strontium cobalt tin germanide (SrCoSn<sub>2</sub>Ge<sub>2</sub>) (P2), (10-1) slab | ML-DFT (r2SCAN) | work function 3.73 eV
amorphous Sr78Hf18Si4 oxide | ML-r2SCAN with HSE06's shift (remark: a learned potential made the glass; this method failed a lab check) | predicted Tauc gap 4.43 eV
LaAl electrode on a-HfSiO<sub>4</sub> | ML-DFT (r2SCAN) (remark: a learned potential made the glass) | unrelaxed work of separation 2.23 J/m²
NbC (110) (rock salt type) covered by Sn (100) | ML-r2SCAN+rVV10 (remark: this method failed a lab check) | work of separation 2.42 J/m²
intermetallic PuV<sub>12</sub>CrGa<sub>5</sub> (Amm2) | ML-DFT (r2SCAN) | bulk modulus 123 GPa
Ga<sub>4</sub>SiGeTe<sub>2</sub> (I-42d), temperature: 300 | ML-DFT (r2SCAN) | mean lattice thermal conductivity with one isotope of each element at 300 K by the Boltzmann equation in r2SCAN 11.1 W/(m K)
V(110) on CaTiO3(001) (orthorhombic perovskite structure) | ML-r2SCAN+rVV10 with HSE06 band edges | electron barrier -0.03 eV
double-layer CrP<sub>2</sub>S<sub>7</sub> | ML-r2SCAN+rVV10 (remark: this method failed a lab check) | work of separation 0.222 J/m²
Sc<sub>4</sub>Al<sub>3</sub>Ge<sub>3</sub>Ir<sub>4</sub> (F222) | ML-DFT (r2SCAN) | plasma frequency 2.21 eV
amorphous Al69La16Si15 oxide | ML-DFT (r2SCAN) (remark: a learned potential made the glass) | predicted gap with tail states 4.23 eV
GaTe<sub>15</sub>Si<sub>4</sub> (P4/mmm) | ML-DFT (r2SCAN) | plasma frequency 3.72 eV
CrB (021) (Cmcm) on a MgAl<sub>2</sub>O<sub>4</sub> (111) (Fd-3m) substrate | ML-r2SCAN+rVV10 (remark: this method failed a lab check) | work of separation 3.02 J/m²
ScGa on AlGaN2(0001) | ML-r2SCAN with HSE06 band edges (remark: this method failed a lab check) | electron barrier 1.06 eV
MoPt electrode on a-SiO<sub>2</sub> | ML-DFT (r2SCAN) (remark: a learned potential made the glass) | unrelaxed work of separation 0.96 J/m²
Rb2NaC6N9 (P63/m) | ML-DFT (r2SCAN) | bulk modulus 17.6 GPa
(0001) Cs<sub>4</sub>Li<sub>49</sub>MnAs<sub>7</sub>S<sub>18</sub> surface (R3m) | ML-r2SCAN+rVV10 | surface energy 0.34 J/m2
intermetallic Sr<sub>9</sub>Ca<sub>6</sub>Ga<sub>2</sub>Pb<sub>3</sub> (P3m1) | ML-r2SCAN+rVV10 | formation energy -0.41 eV/atom
RhGa/BAs (110) Schottky contact | ML-r2SCAN with HSE06 band edges (remark: this method failed a lab check) | electron barrier 1.51 eV
LiGaS2 (I-42d) | ML-DFT (r2SCAN) | electronic permittivity by r2SCAN 4.57
Si0.96875Ge0.03125/MgS on Si0.25Ge0.75(001) | ML-HSE06 + SOC (remark: this method failed a lab check) | electron barrier from the first layer into the second 0.88 eV
Ca2MgSi2O7 (P1) | ML-hybrid DFT (HSE06) | formation energy -3.07 eV/atom
Cs4K2Zn2O5 (Cmmm) | ML-DFT (r2SCAN) | formation energy -1.36 eV/atom
SrBiO(AsO<sub>4</sub>) (P-1) | ML-DFT (r2SCAN) | bulk modulus 48.6 GPa
(110) intermetallic Be<sub>3</sub>Ni surface (Pm-3n) | ML-RPBE | adsorption energy of CO by RPBE -1.49 eV
zinc manganese sulfide (Zn<sub>4</sub>MnS<sub>5</sub>) (Cm) | ML-HSE06 with spin-orbit coupling | predicted band gap 3.38 eV
intermetallic Zn<sub>3</sub>Sn (P6<sub>3</sub>/mmc) | ML-DFT (r2SCAN) (remark: without LO-TO splitting) | highest zone-center phonon 181 cm-1
K<sub>0.5</sub>Ag<sub>0.5</sub>TaO<sub>3</sub>/BaSnO<sub>3</sub> heterojunction (substrate: PbSnO<sub>3</sub>(001)) | an ML model of a dielectric-dependent hybrid + SOC (remark: this method failed a lab check) | hole barrier from the first layer into the second 0.64 eV
SrMn6ZnCl16 (P2/m) | ML-r2SCAN+U | electron effective mass 1.33 m_e
a-Zr<sub>49</sub>Cu<sub>40</sub>P<sub>11</sub> | ML-DFT (r2SCAN) (remark: a learned potential made the glass) | density 7.04 g/cm³
intermetallic Sr<sub>3</sub>Ca<sub>4</sub>Al<sub>6</sub>Pt (P4/mmm) | ML-DFT (r2SCAN) | plasma frequency 3.23 eV
CsTl2V3F12 (R-3m) | ML-r2SCAN+U | hole mass 6.1 m_e
rubidium lithium indium phosphide (Rb<sub>2</sub>LiInP<sub>2</sub>) (Ibam) | ML-DFT (r2SCAN) | formation energy -0.63 eV/atom